Rough figures, taken from calculations and perturbed at random

{"compound": "sapphire (Al2O3)", "system": "complex of La replacing an Al atom and a H_i interstitial", "method": "approximate HSE06", "transition level above valence band (+1/-1) [eV]": 5.82}
{"compound": "α-quartz SiO2", "system": "interstitial O in the first coordination shell of O at an interstitial site", "method": "approximate HSE06", "ε(0/-1) above the valence band maximum [eV]": 4.02}
{"compound": "β-Ga2O3", "system": "first-neighbour pair formed by Zr substituting for Ga and C occupying one O site", "method": "approximate HSE06", "remark": "C_O–Zr_Ga(+4) has rearranged away from the named sites; C_O–Zr_Ga(+4) may not be converged", "transition level for +4/+1 relative to the VBM [eV]": 2.14}
{"compound": "rock-salt MgO", "system": "V_Mg vacancy beside a B_Mg substitution", "method": "approximate HSE06", "remark": "at or just beyond a band edge in HSE06", "ε(-1/-3) referenced to the valence band edge [eV]": 7.46}
{"compound": "zincite (ZnO)", "system": "silver atom occupying a zinc site paired with a lithium atom at an interstitial site", "method": "approximate HSE06", "transition level above valence band (+1/0) [eV]": 0.82}
{"compound": "4H-SiC", "system": "Ti at a site normally held by Si adjacent to the Cl-on-C substitution", "method": "approximate HSE06", "thermodynamic +1/0 level above the valence band [eV]": 2.7}
{"compound": "diamond", "system": "Be atom occupying a C site next to a vacant C site", "method": "approximate HSE06", "E(+1/0) − E_VBM [eV]": 0.03}
{"compound": "monoclinic ZrO2", "system": "Ge at a Zr site next to Nb at a Zr site", "method": "approximate HSE06", "thermodynamic charge transition level (-2/-3) from the valence band [eV]": 4.75}
{"compound": "wurtzite AlN", "space_group": "P63mc", "system": "B on Al's site next to Si on Al's site", "method": "approximate HSE06", "thermodynamic charge transition level (+2/+1) from the valence band [eV]": 0.1}
{"compound": "m-HfO2", "system": "In_Hf-Si_Hf pair", "method": "approximate HSE06", "transition level for 0/-1 relative to the VBM [eV]": 1.31}
{"compound": "rhombohedral LaAlO3", "system": "substitutional N on the O site adjacent to the Ca_La substitutional defect", "method": "approximate HSE06", "energy of the +4/+3 transition above the valence band top [eV]": 0.3}
{"compound": "HfSiO4", "space_group": "I41/amd", "system": "complex of boron at a silicon site and a silicon atom occupying a hafnium site", "method": "approximate HSE06", "remark": "the host may rearrange around B_Si–Si_Hf(+2)", "position of the +2/0 level above the VBM [eV]": 0.64}
{"compound": "diamond-cubic Ge", "space_group": "Fd-3m", "system": "single Ge vacancy and substitutional Si on the Ge site side by side", "method": "approximate HSE06", "energy of the -2/-3 transition above the valence band top [eV]": 0.36}
{"compound": "bulk 2H-MoS2", "system": "P_S substitutional defect in the first coordination shell of Ta at a site normally held by Mo", "method": "approximate HSE06", "transition level above valence band (0/-1) [eV]": 0.16}
{"compound": "crystalline InGaZnO4, with Ga and Zn ordered in rows", "system": "nearest-neighbor pair of a F atom at an interstitial site and a N atom occupying an O site", "method": "approximate HSE06", "remark": "N_O–F_i can rearrange into a lower defect", "ε(-1/-2) referenced to the valence band edge [eV]": 2.9}
{"compound": "zinc-blende ZnS", "space_group": "F-43m", "system": "Cl on the S sublattice paired with the V_S defect at nearest-neighbour distance", "method": "approximate HSE06", "remark": "the host may rearrange around Cl_S–v_S(0)", "+1/0 thermodynamic level (from VBM) [eV]": 3.02}
{"compound": "HfZrO4", "space_group": "Pc", "system": "1NN complex of F on the O sublattice with a single W atom replacing Hf, an ordered alloy", "method": "approximate HSE06", "remark": "some electrons of F_O–W_Hf(-2) may be the host's own", "position of the -1/-2 level above the VBM [eV]": 5.22}
{"compound": "zinc-blende InP", "space_group": "F-43m", "system": "arsenic at an indium site", "method": "approximate HSE06", "energy of the +1/0 transition above the valence band top [eV]": 0.71}
{"compound": "cubic BN", "system": "empty B lattice site and Be at a site normally held by B side by side", "method": "approximate HSE06", "remark": "Be_B–v_B(-3) may not be converged; Be_B–v_B can rearrange into a lower defect", "-2/-3 level, VBM-referenced [eV]": 2.95}
{"compound": "bixbyite In2O3", "space_group": "Ia-3", "system": "nearest-neighbour configuration of the Zr-on-In substitution and the Mo_In substitutional defect", "method": "approximate HSE06", "transition level for +4/+3 relative to the VBM [eV]": 1.53}
{"compound": "anatase TiO2", "system": "niobium replacing a titanium atom paired with yttrium replacing a titanium atom", "method": "approximate HSE06", "+1/0 level, VBM-referenced [eV]": 0.55}
{"compound": "wurtzite GaN", "space_group": "P63mc", "system": "nearest-neighbor pair of an extra, interstitial N atom and S in place of one N atom", "method": "approximate HSE06", "remark": "S_N–N_i(+4) has rearranged away from the named sites; S_N–N_i(+4) may not be converged; the host may rearrange around S_N–N_i(+2)", "transition level above valence band (+4/+2) [eV]": 0.18}
{"compound": "A-type La2O3", "system": "substitutional fluorine on the oxygen sublattice next to nitrogen on the oxygen site", "method": "approximate HSE06", "remark": "F_O–N_O(+1) is lower with its parts further apart", "+1/0 charge-state transition energy above the VBM [eV]": 1.9}